Estimates, from a fitted model

For each compound: ML-estimated band gap [eV]; ML-estimated highest optical phonon frequency [cm⁻¹]; ML-estimated linear thermal expansion coefficient [10⁻⁶/K]
CeSeAsO5, 3.2 882 10.8
In3AsP2, 1.1 320 5.0
I4 WBr4O, 1.9 727 28.8
NaYHgSe3, 2.3 226 16.1
AgLaSnS4, 1.9 344 12.1
S0.75Se0.25PdZn, 1.3 320 13.0
RbAg5Te3, 0.61 165 27.6
ordered Cd0.8Hg0.2O, 2.0 427 13.4